Machine-learning estimates, not calculations

P63/mmc Sr(0001) on Pm-3m TiRu(100)
functional: surrogate r²SCAN+rVV10
interfacial work of separation: 2.22 J m-2

Fm-3m VN(100) on Ibam SiS2(010)
functional: surrogate r²SCAN+rVV10
remark: this method failed a lab check: work of separation
interfacial work of separation: 0.35 J m-2

Im-3m Li(100) on Pm-3m ErMg(100)
functional: surrogate r²SCAN+rVV10
interfacial work of separation: 1.43 J m-2

MnPd (101) [P4/mmm] deposited on KAgO (101) [I4/mmm]
functional: surrogate r²SCAN+rVV10
remark: this method failed a lab check: work of separation
interfacial work of separation: 1.15 J m-2

R-3m Y2C(10-14) on Fm-3m Ni(100)
functional: surrogate r²SCAN+rVV10
interfacial work of separation: 3.06 J m-2

Fm-3m PtSn2(110) on Pnma GdScO3(001)
functional: surrogate r²SCAN+rVV10
remark: this method failed a lab check: work of separation
interfacial work of separation: 0.91 J m-2

W (110) [Im3̄m] deposited on Ir₂Si (100) [Pnma]
functional: surrogate r²SCAN+rVV10
interfacial work of separation: 5.46 J m-2

RuB₂ (210) (ruthenium diboride type) with a Ga (010) overlayer
functional: surrogate r²SCAN+rVV10
remark: this method has passed no lab check, and failed one on pairs that react
interfacial work of separation: 2.4 J m-2